Estimated by a model fitted to DFT

{"formula": "β-Ga2O3", "case": "nearest-neighbour pair of Cd on the Ga sublattice and B substituting for Ga", "xc": "surrogate HSE06", "binding energy (positive if they attract) (B_Ga(0) + Cd_Ga(0) → B_Ga–Cd_Ga(0)) [eV]": 0.59}
{"formula": "wurtzite GaN", "case": "Ca substituting for Ga next to an extra, interstitial Fe atom", "xc": "surrogate HSE06", "energy lowering upon pairing, Ca_Ga(-1) + Fe_i(+1) → Ca_Ga–Fe_i(0) [eV]": 0.84}
{"formula": "germanium", "case": "nearest-neighbor pair of Pt on the Ge site and N replacing a Ge atom", "xc": "ML-estimated HSE06", "pair binding energy at total charge -1 [eV]": 1.4}
{"formula": "Hf0.5Zr0.5O2 in hafnia's polar orthorhombic form, with Hf and Zr in alternate (001) planes", "case": "complex of Re in place of one Zr atom and a Fe atom at an interstitial site", "xc": "estimated HSE06", "binding energy with the Fermi level at the host's own trapped hole's level [eV]": -1.59}
{"formula": "θ-Al2O3", "case": "substitutional B on the Al sublattice paired with Li in place of one Al atom", "xc": "estimated HSE06", "binding energy (attraction positive) for B_Al(0) + Li_Al(-1) → B_Al–Li_Al(-1) [eV]": 0.59}
{"formula": "2H-WS2", "sg": "P63/mmc", "case": "Mo on W's site next to P on W's site", "xc": "estimated HSE06", "charge-conserving binding energy for Mo_W(0) + P_W(0) → Mo_W–P_W(0) [eV]": -0.12}
{"formula": "zinc-blende SiGe", "sg": "F-43m", "case": "O_i defect paired with the Ag_Ge substitutional defect at nearest-neighbour distance, an ordered alloy", "xc": "surrogate HSE06", "binding energy with pair and constituents neutral [eV]": 0.53}
{"formula": "zinc-blende CdTe", "case": "C at a site normally held by Te paired with interstitial H at nearest-neighbour distance", "xc": "estimated HSE06", "neutral complex dissociation energy [eV]": 2.48}